Machine-learning estimates, not calculations

Crystal	Method	Remark	Work of separation [J/m²]
cubic LuRh2(111)/hexagonal NiSb(0001) interface	ML-estimated r²SCAN+rVV10	-	3.46
delafossite PtCoO2(0001)/orthorhombic Ag2BaSnS4(100) interface	ML-estimated r²SCAN+rVV10	this method failed a lab check: work of separation	2.75
ZrSi2-type HfGe2(001)/hexagonal Zr(10-11) interface	ML-estimated r²SCAN+rVV10	-	3.8
hexagonal Pd2Si(0001)/hexagonal Dy(0001) interface	ML-estimated r²SCAN+rVV10	-	3.68
tetragonal Ni3P(101)/cubic C(111) interface	ML-estimated r²SCAN+rVV10	this method failed a lab check: work of separation	4.83
fluorite-type CeO2(110)/Bi(0001) interface	ML-estimated r²SCAN+rVV10	this method failed a lab check: a work of adhesion's change between two substrates	0.47
orthorhombic ZrPtGe(100)/monoclinic HfS3(001) interface	ML-estimated r²SCAN+rVV10	this method failed a lab check: work of separation	2.84
Fm-3m Co(100) on Pm-3n V3Si(100)	ML-estimated r²SCAN+rVV10	-	4.57
Fm-3m Pd(100) on Fm-3m RbI(100)	ML-estimated r²SCAN+rVV10	this method failed a lab check: work of separation	0.74
cubic AlAs(111)A/cubic GaAs(111)B interface	ML-estimated r²SCAN+rVV10	-	2.44
body-centered tetragonal In(101)/monoclinic AlGa3N4(010) [wurtzite (11-20)] interface	ML-estimated r²SCAN+rVV10	this method failed a lab check: work of separation	1.15
MnP-type NiSi(210)/Al(001) interface	ML-estimated r²SCAN+rVV10	this method has passed no lab check, and failed one on pairs that react	2.63
D0a TaNi3(010)/monoclinic Al2Ge2O7(100) interface	ML-estimated r²SCAN+rVV10	this method failed a lab check: work of separation	2.28
tetragonal Cu2CdGeSe4(001)/orthorhombic PtGeSe(010) interface	ML-estimated r²SCAN+rVV10	-	0.67
Ga2O3(0001) (corundum type)/K(110) interface	ML-estimated r²SCAN+rVV10	this method failed a lab check: a work of adhesion's change between two substrates	1.38
orthorhombic Cs2S3(010)/tetragonal BaWO4(001) interface	ML-estimated r²SCAN+rVV10	-	0.3
CsCl-type NdZn(100)/cubic CuCl(110) interface	ML-estimated r²SCAN+rVV10	this method failed a lab check: work of separation	2.16
trigonal HfTe2(0001)/PuBr3-type DyCl3(021) interface	ML-estimated r²SCAN+rVV10	this method failed a lab check: work of separation	0.17
hexagonal Ru2B3(10-10)/cubic PbSe(110) interface	ML-estimated r²SCAN+rVV10	this method failed a lab check: work of separation	1.48
rhombohedral AlF3(11-20)/cubic Li2S(110) interface	ML-estimated r²SCAN+rVV10	-	0.97
monoclinic As2Se3(010)/orthorhombic CaB2O4(001) interface	ML-estimated r²SCAN+rVV10	-	0.27
cubic Ir(100)/tetragonal KAgO(110) interface	ML-estimated r²SCAN+rVV10	this method failed a lab check: work of separation	1.09
cubic LaSn3(110)/hexagonal Hf(0001) interface	ML-estimated r²SCAN+rVV10	-	2.7
tetragonal CuMnAs(100)/cubic Ca(100) interface	ML-estimated r²SCAN+rVV10	-	1.84